Estimates, from a fitted model

ML-estimated enthalpy of formation [eV atom⁻¹]:
calcium neodymium nickel phosphide Ca3Nd2Ni7P5 is -0.98
Ce2CrNi3 is -0.29
Ti0.85Ge0.15O2 is -3.07
sodium hexafluorogallate is -3.06
CeRh11Mn intermetallic is -0.24
GeC is 0.12
nickel lanthanum oxide Ni3La2O6 is -2.41
LaMn3 intermetallic is -0.08
LaGa11 intermetallic is -0.25
CV3 is -0.41
calcium magnesium iron phosphide Ca6Mg3Fe3P8 is -1.02
GaOF is -2.61
V2Sr intermetallic is 0.19
scandium bromide is -1.99
BaNa2Ru2O6 is -1.78
gallium indium telluride Ga0.0973In0.8757Te is -0.40
Ti2SiP6 is -0.68
TlTaO4 is -2.16
Ba3AsCl3 is -2.34
CdHOF is -1.67
Cc Cu2GeO3 is -1.17
Fe2As2BrO7 is -1.47
divanadium nitride is -0.95
Eu7Pd4 intermetallic is -0.64
SiGeS4 is -0.65
Hf2P2O is -1.93
VFe2In intermetallic is -0.05
Se0.84Te0.16 is -0.01
NdCd11 intermetallic (I41/amd) is -0.15
NaSr3Ho4ClO12 is -3.18
Cd2Cu2As2H12O15 is -1.14
AsSc2 is -1.16